Estimated by a model fitted to DFT

ML-predicted HSE06 run on baddeleyite-type HfO2, In on the Hf site paired with an O interstitial finished: complex binding energy ((In_Hf-O_i)[+1] formed from In_Hf[−1] + O_i[+2], positive if bound) = 0.93 eV